Compound; Space group; Functional; ωp [eV]
Ti8FeNi3; C2221; ML-DFT (r2SCAN); 1.95
Ti4CN3; Pnnn, No. 48; ML-DFT (r2SCAN); 5.83
ordered GeSbAs0.5P0.5; P4mm, No. 99; ML-r2SCAN+rVV10; 6.09
SbGaSe2; R3m; ML-DFT (r2SCAN); 1.59
ZrFeP2; C2/m, No. 12; ML-DFT (r2SCAN); 2.37
Ba3Sn4Ge2; P3m1, No. 156; ML-DFT (r2SCAN); 1.75
Zr16Mn3AlRh12; Im-3m; ML-DFT (r2SCAN); 3.55
epsilon-Mg23Al30; -; ML-DFT (r2SCAN); 4.39